Estimates from a network trained on simulations

| crystal | symmetry | system | functional | percentage of lattice thermal conductivity from wave-like tunnelling |
|---|---|---|---|---|
| triclinic KCo2SnF10 | P1 | at 300 K | ML-r²SCAN+U | 32.0 |
| orthorhombic AcSBr | Pmmn | at 300 K | ML-r²SCAN+rVV10 | 3.1 |
| orthorhombic BaCo(SeN3)2 | Pnma | at 300 K | ML-r²SCAN+U | 16.8 |
| orthorhombic LiSi2N3 | Cmc21 | at 300 K | ML-r²SCAN | 0.4 |